{"compound": "Sr2ScGaO5", "space_group": "Ima2, #46", "system": "N_O center, growth conditions giving the lowest defect formation energy", "method": "ML-r²SCAN with HSE06 band edges", "remark": "further charges may be stable", "defect formation energy at the valence band maximum (q = -1) [eV]": 3.79}
{"compound": "CaZr2TeO8", "space_group": "Cmmm, #65", "system": "W_Ca center, growth conditions giving the lowest defect formation energy", "method": "ML-r²SCAN with HSE06 band edges", "remark": "further charges may be stable", "defect formation energy at the valence band maximum (q = -1) [eV]": 7.40}
{"compound": "ordered Ga0.75Al0.25Sb", "space_group": "P-43m, #215", "system": "Mg_Ga center, growth conditions giving the lowest defect formation energy", "method": "ML-r²SCAN+rVV10 with HSE06 band edges", "remark": "further charges may be stable", "defect formation energy at the valence band maximum (q = -1) [eV]": 0.88}
{"compound": "BiNbO4", "space_group": "C2/c", "system": "Nb on Bi's site, in the growth that favours it most", "method": "ML-r²SCAN with HSE06 band edges", "remark": "further charges may be stable", "defect formation energy at the valence band maximum (q = -1) [eV]": 6.05}
{"compound": "AlSiO3", "space_group": "P-31m", "system": "F on O's site, in the growth that favours it most", "method": "ML-r²SCAN with HSE06 band edges", "remark": "further charges may be stable", "defect formation energy at the valence band maximum (q = -1) [eV]": 7.47}
{"compound": "gamma-Sr2GeSe4", "system": "H_i center, growth conditions giving the lowest defect formation energy", "method": "ML-r²SCAN+rVV10 with HSE06 band edges", "remark": "further charges may be stable", "defect formation energy at the valence band maximum (q = -1) [eV]": 3.72}
{"compound": "Ca6SeS5", "space_group": "C2/m, #12", "system": "F_S center, growth conditions giving the lowest defect formation energy", "method": "ML-r²SCAN+rVV10 with HSE06 band edges", "remark": "further charges may be stable", "defect formation energy at the valence band maximum (q = -1) [eV]": 5.12}
{"compound": "ordered Ge0.3125Si0.6875", "space_group": "Cm, #8", "system": "Ga_Ge center, growth conditions giving the lowest defect formation energy", "method": "ML-r²SCAN with HSE06 band edges", "remark": "further charges may be stable", "defect formation energy at the valence band maximum (q = -1) [eV]": 0.70}